1. orthorhombic BaAsO(IrO$_3$) (space group Pnma, #62): ML-r2SCAN+U hole density of states mass 6.2 m_e
2. tetragonal Au$_3$Br$_2$ClF$_{18}$ (space group P4mm, #99): ML-r2SCAN+rVV10 shifted to the HSE06 gap refractive index at long wavelengths 1.74